Within ML-r2SCAN meta-GGA, a dilute Ag dopant in hexagonal gold (P63/mmc) is found to have a heat of solution from its element of -0.16 eV.

amorphous As36S24Se40 was studied in ML-r2SCAN+D3 (remark: a learned potential made the glass), where its estimated gap without tail states equals 1.82 eV.

Within ML-r2SCAN+rVV10, Ta(100)/monolayer MoS2 is found to have a unrelaxed work of separation of 3.34 J/m².

Zr6FeAl2 in contact with GaN(10-10) was studied in ML-r2SCAN with HSE06 band edges (remark: this method failed a lab check), where its electron barrier equals 0.74 eV.

monoclinic Ti4Re18Ag2Sn6Ge3 (Cm) was studied in ML-HSE06 hybrid DFT, where its estimated band gap equals 0.00 eV.

orthorhombic NaSb3O4Br2 (Amm2) was studied in ML-r2SCAN meta-GGA, where its shear modulus equals 24.1 GPa.

Within ML-r2SCAN and r2SCAN+rVV10, TiOSe (P21/c) is found to have a static dielectric constant of 33.1.

a-Se-Ge-As (22 at.% Ge and 14 at.% As, balance Se) was studied in ML-r2SCAN+rVV10 (remark: a learned potential made the glass), where its density equals 4.19 g/cm³.

Within ML-r2SCAN+rVV10 with HSE06 band edges, P-6m2 NbN(10-10) on Cm B4C(010) (remark: this method failed a lab check) is found to have an electron barrier of 2.25 eV.

Within ML-r2SCAN meta-GGA, NaAl6AgSnS11 (Pnma) is found to have a hole mass of 4.1 m_e.

Ra2HfTiN4 (P4mm) was studied in ML-r2SCAN meta-GGA, where its shear modulus equals 45.4 GPa.

the orthorhombic zinc chromate(112) surface (Cmcm) was studied in an ML model of the study of adsorption in HSE06 (starting from r2SCAN's structures), where its adsorption energy of OH by HSE06 equals 2.28 eV.

Within ML-r2SCAN meta-GGA, NiAl in contact with Si(111) is found to have an interface energy of 0.78 J/m².

amorphous phosphorus tantalum boron oxide (P0.53Ta0.35B0.12O2.38) was studied in ML-r2SCAN+rVV10 (remark: a learned potential made the glass), where its density equals 4.33 g/cm³.

A dilute Si solute in Ta (Im-3m) was studied in ML-r2SCAN meta-GGA, where its heat of solution from its element equals -0.68 eV.

the trigonal TaTeS(11-20) surface (P-3m1) was studied in ML-r2SCAN+rVV10, where its work function equals 5.06 eV.